Crystal, Space group, Functional, Remark, Result
a-BeO/SiGe₃ gate stack, -, ML-r2SCAN with hybrid band edges, a learned potential made the glass; this method failed a lab check, conduction-band offset ΔEc (barrier for electrons) 3.9 eV
Zn₃Al, #221, ML-r²SCAN, without LO-TO splitting, ω_max(Γ) 232 cm-1
Sb(0001) on Y2SiO5(001) (X2 oxyorthosilicate structure), -, ML-r2SCAN+rVV10 with HSE06 band edges, -, Schottky barrier Φn 3.8 eV
Ir₃O₇, #2, ML-r²SCAN, -, incompressibility 188 GPa
Ni13Cu3, Amm2, ML-r²SCAN, -, predicted energy gap 0.0 eV
CsTlV2Cr2As2O14, P2/c, ML-r2SCAN+U, -, hole eff. mass 14 m_0
Hg15Cd16RuO16Se16, P1, ML-r²SCAN, -, shear modulus μ 13 GPa
Sr₄TlBiP₄(100) slab, #10, ML-r²SCAN, -, vacuum work function 3.6 eV